ML-r2SCAN+rVV10 with HSE06 band edges gives hexagonal K3As (0001) with a tetragonal Ti5Se4 (110) overlayer, coincidence cell 2 (remark: this method failed a lab check) a hole barrier of 0.53 eV.

ML-HSE06 predicts that CuTi2O2(PO4)2 in P21/c has a predicted least direct gap of 4.11 eV.

ML-r2SCAN predicts that Ta2V3Mo6 in C2/m has a highest plasma frequency of 6.05 eV.

ML-HSE06 with spin–orbit coupling gives the interface of In0.5625Al0.0625Ga0.375P with GaAsP (P content 18.75%) on GaAs(001) a predicted second layer's gap of 1.47 eV.

ML-r2SCAN gives Sr2Pd2In in C2/c an absorption of a small sphere in water (700 to 1350 nm) of 5.30 μm²/μm³.

ML-r2SCAN gives SrCaRu2 in P4/mmm a resistivity times mean free path along worst axis of 29.8 ×10⁻¹⁶ Ω m².

ML-r2SCAN+rVV10 predicts that a film of Ag (111) on Pd2Si (11−21) (remark: this method failed a lab check) has a work of adhesion (at most twice the metal's surface energy) of 2.33 J/m².

ML-r2SCAN with HSE06 band edges predicts that Ce on Ge's site in Be2GeSnAs4 in I-4 (in the growth that favours it most) (remark: further charges may be stable) has a formation energy with Fermi level at valence band top (charge 0) of 2.89 eV.